ML-r2SCAN shifted to the HSE06 gap gives trigonal Fr3La(PaO4)2 (#164) an Abbe coefficient of 37.0.

ML-r2SCAN shifted to the HSE06 gap predicts that orthorhombic LiTmSiO4 (#62) has an Abbe coefficient of 66.

ML-r2SCAN+rVV10 shifted to the HSE06 gap gives orthorhombic Cs2LiMgCl5 (#36) an Abbe coefficient of 50.3.

ML-r2SCAN+U shifted to the HSE06 gap gives orthorhombic VNb4O12 (#51) an Abbe coefficient of 19.9.

ML-r2SCAN shifted to the HSE06 gap gives orthorhombic CsP4N7 (#62) an Abbe coefficient of 45.6.

ML-r2SCAN+rVV10 shifted to the HSE06 gap gives triclinic ScSiTe3 (#2) an Abbe coefficient of 6.7.

ML-r2SCAN+rVV10 shifted to the HSE06 gap predicts that cubic K18Cd3Ag2Br2F24 (#225) has an Abbe coefficient of 66.

ML-r2SCAN shifted to the HSE06 gap predicts that orthorhombic Cs3NdW3O12 (#62) has an Abbe coefficient of 37.7.